Estimates, from a fitted model

# ML-estimated C11 [gigapascals]; ML-estimated total thermal conductivity [W m⁻¹ K⁻¹]; ML-estimated θ_D [kelvin]; ML-estimated thermal expansion coefficient α [10⁻⁶/K]
Ce3 Ga2 Sn2 Zn22, 136, 19.3, 301, 18.8
CaSe3, 64, 1.30, 228, 17.0
F1 I1 Ni1, 91, 3.61, 197, 18.7
Co1 Hf2, 174, 9.0, 210, 10.8
Bi2 Ni7 Si2 (Fd-3m), 200, 12.3, 270, 13.2
NaTlF2, 58, 1.04, 209, 31.4
Dy2 Ga4 Ge2 Rh1, 157, 14.2, 293, 13.5
In$_{0.8}$Co$_{1.896}$Ni$_{4.424}$W$_{0.88}$, 270, 20.8, 363, 11.9
Pd$_{0.93}$Pt$_{0.07}$ (Fm-3m), 247, 62, 271, 11.6
SiO$_{0.8}$S$_{1.2}$, 56, 6.6, 359, 9.0
Ga$_{0.96}$Bi$_{0.04}$, 82, 26.5, 248, 19.1
Al1 Mn1 Pd2, 157, 39.7, 275, 13.6
Co2 O1, 218, 18.6, 363, 12.2
Ag1 Bi1 O7 P2 (I4$_{1}$/acd), 131, 1.28, 336, 10.5
GeO, 95, 6.4, 380, 15.5
Pd2 Ti1 (P6$_{3}$/mmc), 236, 23.2, 297, 12.6
Ta3Bi7, 120, 6.7, 172, 11.5
Ho2O7Pb2 (Fd-3m), 282, 1.57, 373, 9.8
Ni$_{0.92}$Co$_{0.08}$F$_{2}$, 147, 6.4, 457, 12.2
Mn2.8Cu0.15Ga, 156, 7.0, 388, 17.3
Al$_{0.03}$In$_{0.97}$N, 218, 45.8, 392, 4.2
Nb7 Ru2, 337, 42.7, 372, 7.1
Ni$_{0.17}$Pd$_{0.83}$, 229, 75, 296, 13.1
F6 Se1, 8.9, 1.47, 152, 35.3